Estimates, from a fitted model

Columns: ML-estimated lattice constant a [Å]; ML-estimated polycrystalline bulk modulus [GPa]; ML-estimated highest phonon frequency [cm⁻¹]; ML-estimated average atomic volume [Å³]
Ga₀.₄₉Ni₀.₅₁Rh (space group Pm3̄m) | 3.68, 210, 238, 13.12
Co₀.₅₄Pt₀.₄₆ (space group P6₃/mmc) | 2.99, 230, 231, 13.10
Na₃CrO₄F (space group P4̄3m) | 6.7, 38, 962, 14.03
Ba5In3.98Ga0.02Bi5 (space group P4nc) | 11.2, 32, 154, 36.7
Tl₄CdBr₆ (space group P4/mnc) | 9.1, 18, 134, 31.9
PrFe₀.₆Ru₀.₄AsO (space group P4/nmm) | 4.02, 100, 471, 17.42
La₁.₁₈Ca₁.₈₂Te₄ (space group I4̄3d) | 9.8, 41, 189, 32.9
Sn3Si (space group Pm-3m) | 4.64, 59, 172, 24.7
La₀.₇₃Sr₀.₂₇CoO₃ (space group R3̄c) | 5.55, 150, 673, 11.29
LuCl₃O₁₂ (space group P6₃/m) | 8.5, 30, 1249, 13.57
Ca2P3Pb3ClO12 (space group P63/m) | 9.6, 62, 1091, 14.45
Ba₂TmTaO₆ (space group Fm3̄m) | 8.6, 160, 821, 14.86
V2Sc (space group Fd-3m) | 7.0, 110, 305, 17.19
Co₀.₉₂Ni₀.₀₈Sb₃ (space group Im3̄) | 9.4, 100, 271, 23.0
ScHf4O5 (space group I4/m) | 6.8, 200, 560, 12.48
Zr2H4C6Se4Br5 (space group R-3) | 10.4, 12, 2802, 21.7
ScInN2 (space group Fm-3m) | 3.85, 190, 568, 11.72
Na2H6IrO6 (space group P-3) | 7.1, 36, 2833, 9.22
TiFeBi₀.₉₂Nd₀.₀₈PbO₆ (space group P4mm) | 3.83, 90, 706, 12.93
NaSmO₂ (space group R3̄m) | 3.69, 90, 456, 14.71
Hf5Si3O12 (space group Ia-3d) | 9.9, 170, 926, 11.98
AgAuAs₆ (space group R3̄) | 7.8, 61, 263, 22.3
AlGaCdS₄ (space group I4̄) | 5.48, 46, 433, 22.5
CuNa₂Pb₂Cl₃O₂ (space group I4₁/acd) | 8.9, 34, 574, 20.7
Zr0.1Nb0.9Ni2Ga (space group Fm-3m) | 6.21, 170, 235, 13.37
La7IrI12 (space group R-3) | 13.3, 19, 181, 41.9
CaOs₃Al₇ (space group R3̄c) | 8.1, 140, 422, 15.96
K2NGaH6 (space group R-3m) | 8.6, 15, 2056, 14.28
Ca₃TiNi₂Si₂As₆O₂₀ (space group P3̄c1) | 9.9, 75, 973, 13.29
Yb₃Ga₅O₁₂ garnet | 12.6, 180, 776, 11.39
TaOs₂ (space group P6₃/mmc) | 4.15, 340, 220, 15.33
Ga₂S₈Hg₅ (space group F4̄3m) | 7.5, 51, 361, 23.4